ML-r2SCAN shifted to the HSE06 gap + spin-orbit coupling predicts that Ca3Tb4Bi2Se8O4 (space group P1) has a maximum theoretical PV efficiency for a 0.5-micrometer-thick absorber (direct absorption only) of 23 %.

ML-r2SCAN+rVV10 shifted to the HSE06 gap predicts that Tl3Bi2LuTe6 (space group C2/m) has a refractive-index anisotropy at 589 nm of 0.4.

ML-r²SCAN predicts that K2O (space group Fm-3m) has a binding energy per atom relative to free atoms (SOC included) of 2.7 eV atom⁻¹.

ML-r2SCAN+rVV10 shifted to the HSE06 gap gives P3H12C12ClO (space group P-1) a birefringence in the long-wavelength limit of 0.19.